A fitted model's guesses for real and hypothetical materials:

C16H8F4Fr2 (C2/m)
functional: ML-r2SCAN with spin–orbit coupling
CB spin splitting: 0 meV

Al2Co2RuRh2 (P4/mmm, #123)
functional: ML-r²SCAN
Pugh's ductility index (B/G): 1.9

Mn3As3Ga2O16 (P1, #1)
functional: ML-r2SCAN+U
predicted ∂Eg/∂(ln V): -0.6 eV

WMoRuPt (Pmmm, #47)
functional: ML-r²SCAN
predicted E_gap with SO coupling: 0.0 eV

Ta4Cr3Al (P4/mmm, #123)
functional: ML-r²SCAN
spin polarization P of the electric current: -20 %

Sc5Zn4Sb5Pt6 (Immm, #71)
functional: ML-r²SCAN
solar energy absorption of an opaque layer: 49 %

CuNb3F18 (R-3, #148), S-on-F substitution, growth conditions giving the lowest defect formation energy
functional: ML-r2SCAN+rVV10 with HSE06 band edges
remark: further charges may be stable
ΔEf(q = +1) with the Fermi energy at the VBM: 0.9 eV

CsRb3P4Se12 (R3, #146)
functional: ML-r2SCAN+rVV10 and r2SCAN
maximum effective transverse piezoelectric coefficient e31,f: 0.17 C m⁻²

La2ZnNiIn4 (Amm2, #38)
functional: ML-r²SCAN
g(EF): 0.46 per eV per atom

Ir2HfAg (I4/mmm)
functional: ML-r²SCAN
Debye temperature (ΘD): 303 K

C20H16Cd2Br10O16 (P-1)
functional: ML-r2SCAN with spin–orbit coupling
CB spin splitting: 0 meV

Ca8Co4Ni3Ru6 (P3m1)
functional: ML-r²SCAN
elastic modulus c13: 35 GPa